Approximate values from a learned model for known or invented materials:

We ran ML-r2SCAN on FeGeTa (#216) and found that its least unscreened plasma energy over polarisations is 2.69 eV. We ran ML-r2SCAN on RbAgP2O6 (P21/c) and found that its gap slope with pressure is 10 meV/GPa.